At the ML-r2SCAN+U level, SrCa2MnCrF14 in Imm2 shows a m_h* of 14.5 m0.
According to ML-r²SCAN, Li2Ti(LaO3)2 in C2/m has a m_h* of 1.96 m0.